Estimates, from a fitted model

# ML-estimated highest optical mode frequency [meV]; ML-estimated Debye temperature θ_D [K]; ML-estimated formation enthalpy [eV/atom]
BInSe₃ is 108 195 -0.44
TiB1.9Cu0.1 is 111 1049 -0.97
As₄Cd₂Fe₄K₂O₁₇ is 111 358 -1.67
Fe₂O₆Se is 108 481 -1.28
C₂N₁₀Sr₁₁ is 212 272 -0.81
CoSiTa (Pnma) is 56.9 480 -0.67
O₄PdRe (I4₁/a) is 106 277 -1.26
MoCl6 is 57.3 170 -0.88
MoPtPb2S7 is 56.4 182 -0.47
Gd₂O₆Se is 104 370 -2.65
As₂Cu₃GeO₁₀ is 123 392 -1.30
ErH₆K₃ is 159 311 -0.41
BrCCuO is 209 175 -0.54
CrH₆C₆S₂Sn₄ is 332 216 0.03
FeO₃V is 83.6 512 -2.12
B₁₉Ba₁₅S₁₄ is 132 299 -1.30
K5Co2S5 (I4mm) is 48.5 226 -1.13
Zn4Ta2O9 is 101 390 -2.42
Sr₀.₉₄Mn₁.₆₄Te₀.₃₆O₆ is 102 385 -2.07
ordered Hf₀.₅Ti₀.₅LaO₃ is 83.7 399 -3.65
Fe₄O₁₁Sm₂Sr₂ is 83.8 451 -2.65
AsEuS₄ is 56.3 220 -0.93
Ni₂Ti is 41.4 440 -0.37
Ag₂GeH₆ (P-3m1) is 275 221 0.19
H₃Ir₂NaO₆ is 230 360 -1.06
CoO₇Sr₃V is 98.2 397 -2.74
BiCu3O4 is 74.5 286 -0.87
BiI₀.₁Br₀.₉ is 18.4 108 -0.48
Nd₀.₉₇MnAsO₀.₉₆F₀.₀₄ is 52.2 288 -2.06
Ba3P2ZnO9 is 130 362 -3.05
CaO₁₂Ti₄Zn₃ (Im-3) is 96.8 616 -2.88
Bi₂O₇Sn₂ is 90.3 406 -1.66